Neural-network predictions for possibly hypothetical materials.

[ML-r2SCAN, quasi-harmonic to first order] Sb₄C₅ (space group I4/m): r²SCAN orientation-averaged coefficient of linear thermal expansion at 300 K = 6 10⁻⁶/K
[ML-r2SCAN, quasi-harmonic to first order] Gd₅Ru₂O₁₂ (space group C2/m): r²SCAN orientation-averaged coefficient of linear thermal expansion at 300 K = 6 10⁻⁶/K
[ML-r2SCAN, quasi-harmonic to first order] ScIr₂B₂ (space group I4/mmm): r²SCAN orientation-averaged coefficient of linear thermal expansion at 300 K = 7 10⁻⁶/K
[ML-r2SCAN, quasi-harmonic to first order] NdRhO₃ (space group Pnma): r²SCAN orientation-averaged coefficient of linear thermal expansion at 300 K = 7 10⁻⁶/K
[ML-r2SCAN] AlTiN₂ (space group P4/mmm): direction-averaged coefficient of linear thermal expansion (CLTE) at 300 K = 8 10⁻⁶/K
[ML-r2SCAN, quasi-harmonic to first order] Pt₂Fe₃Ga₄ (space group P3̄m1): r²SCAN orientation-averaged coefficient of linear thermal expansion at 300 K = 15 10⁻⁶/K
[ML-r2SCAN, quasi-harmonic to first order] Sr₆Ir₂PtAu (space group F4̄3m): r²SCAN orientation-averaged coefficient of linear thermal expansion at 300 K = 13 10⁻⁶/K
[ML-r2SCAN] PdGe (palladium monogermanide) (space group P1̄): direction-averaged coefficient of linear thermal expansion (CLTE) at 300 K = 13 10⁻⁶/K
[ML-r2SCAN, quasi-harmonic to first order] Ca₂GeO₄ (dicalcium germanate) (space group Cmcm): r²SCAN orientation-averaged coefficient of linear thermal expansion at 300 K = 9 10⁻⁶/K
[ML-r2SCAN] Zr13S24 (space group P-1): direction-averaged coefficient of linear thermal expansion (CLTE) at 300 K = 11 10⁻⁶/K
[ML-r2SCAN+rVV10, quasi-harmonic to first order] Ca5In2Bi6 (space group Pbam): r²SCAN orientation-averaged coefficient of linear thermal expansion at 300 K = 17 10⁻⁶/K
[ML-r2SCAN] CaNiO2 (space group P4/mmm): direction-averaged coefficient of linear thermal expansion (CLTE) at 300 K = 13 10⁻⁶/K
[ML-r2SCAN, quasi-harmonic to first order] K4AgF5 (space group R-3m): r²SCAN orientation-averaged coefficient of linear thermal expansion at 300 K = 33 10⁻⁶/K
[ML-r2SCAN, quasi-harmonic to first order] CaSnO3 (space group R3c): r²SCAN orientation-averaged coefficient of linear thermal expansion at 300 K = 7 10⁻⁶/K
[ML-r2SCAN+rVV10] MgGa (space group P4/nmm): direction-averaged coefficient of linear thermal expansion (CLTE) at 300 K = 21 10⁻⁶/K
[ML-r2SCAN] Bi₂Ga₄S₉ (space group Pnma): direction-averaged coefficient of linear thermal expansion (CLTE) at 300 K = 11 10⁻⁶/K
[ML-r2SCAN] MgNaSn (space group F-43m): direction-averaged coefficient of linear thermal expansion (CLTE) at 300 K = 24 10⁻⁶/K
[ML-r2SCAN] Th2GeN2 (space group I4/mmm): direction-averaged coefficient of linear thermal expansion (CLTE) at 300 K = 9 10⁻⁶/K
[ML-r2SCAN] Li₃Sc₃Ge₃SeO₁₄ (space group P1̄): direction-averaged coefficient of linear thermal expansion (CLTE) at 300 K = 9 10⁻⁶/K
[ML-r2SCAN] Th₂ZrH₃N₃ (space group P3₁): direction-averaged coefficient of linear thermal expansion (CLTE) at 300 K = 8 10⁻⁶/K
[ML-r2SCAN+rVV10] Bi₄B₂S₉ (space group P3̄c1): direction-averaged coefficient of linear thermal expansion (CLTE) at 300 K = 11 10⁻⁶/K
[ML-r2SCAN+rVV10, quasi-harmonic to first order] RbInTe2 (space group R-3m): r²SCAN orientation-averaged coefficient of linear thermal expansion at 300 K = 21 10⁻⁶/K
[ML-r2SCAN, quasi-harmonic to first order] Ba₂AgCu₃O₇ (space group Pmmm): r²SCAN orientation-averaged coefficient of linear thermal expansion at 300 K = 14 10⁻⁶/K
[ML-r2SCAN, quasi-harmonic to first order] Pt₂Mn₅N₄ (space group P3̄m1): r²SCAN orientation-averaged coefficient of linear thermal expansion at 300 K = 11 10⁻⁶/K